{"compound": "triclinic ordered Y3Si25.5Ge0.5", "space_group": "P-1, no. 2", "method": "ML-r²SCAN", "mean phonon frequency [cm-1]": 288}
{"compound": "triclinic Al1 P2 Si3", "space_group": "P1, no. 1", "method": "ML-r²SCAN", "mean phonon frequency [cm-1]": 317}
{"compound": "cubic Mg1 Ni3", "space_group": "Pm-3m, no. 221", "method": "ML-r²SCAN", "mean phonon frequency [cm-1]": 213}
{"compound": "orthorhombic Ba1 Sr2 Te3", "space_group": "Immm, no. 71", "method": "ML-r²SCAN+rVV10", "mean phonon frequency [cm-1]": 91}
{"compound": "hexagonal Ba3 O9 Ru2 Sm1", "space_group": "P6_3/mmc, no. 194", "method": "ML-r²SCAN", "mean phonon frequency [cm-1]": 288}
{"compound": "monoclinic S3 Se8 Te1 Zn12", "space_group": "Cc, no. 9", "method": "ML-r²SCAN", "mean phonon frequency [cm-1]": 165}
{"compound": "olivine-type Ca2SiSe4", "method": "ML-r²SCAN+rVV10", "mean phonon frequency [cm-1]": 180}
{"compound": "tetragonal Al4 Cu8 Hf1 Sn3", "space_group": "P4_2/mmc, no. 131", "method": "ML-r²SCAN", "mean phonon frequency [cm-1]": 160}
{"compound": "orthorhombic Se4 Sn1 Sr2", "space_group": "Pnma, no. 62", "method": "ML-r²SCAN+rVV10", "mean phonon frequency [cm-1]": 126}
{"compound": "monoclinic Br2 H8 Mn1 N4", "space_group": "C2/m, no. 12", "method": "ML-r²SCAN+rVV10", "mean phonon frequency [cm-1]": 1122}
{"compound": "AlTlZn2InF11", "space_group": "P-1", "method": "ML-r²SCAN", "mean phonon frequency [cm-1]": 272}
{"compound": "BiMoO4F", "space_group": "P21/c", "method": "ML-r²SCAN", "mean phonon frequency [cm-1]": 328}
{"compound": "monoclinic N2 Sc4 Se3", "space_group": "C2/c, no. 15", "method": "ML-r²SCAN+rVV10", "mean phonon frequency [cm-1]": 264}
{"compound": "trigonal F1 Mo1 O5 V1", "space_group": "P31m, no. 157", "method": "ML-r²SCAN+U", "mean phonon frequency [cm-1]": 400}
{"compound": "monoclinic Cl2 O3 Si2", "space_group": "C2, no. 5", "method": "ML-r²SCAN", "mean phonon frequency [cm-1]": 448}
{"compound": "monoclinic Se4 Te1 Tl4", "space_group": "C2/m, no. 12", "method": "ML-r²SCAN+rVV10", "mean phonon frequency [cm-1]": 79}